Estimated by a model fitted to DFT

Crystal  Functional  Remark  Work of separation [J/m²]
PdHg(111) [P4/mmm] grown on ZnSe(110) [F-43m]  estimated r2SCAN+rVV10  this method failed a lab check: work of separation  0.9
Au(100) [Fm-3m] grown on CdSnP2(110) [I-42d]  estimated r2SCAN+rVV10  this method failed a lab check: work of separation  1.6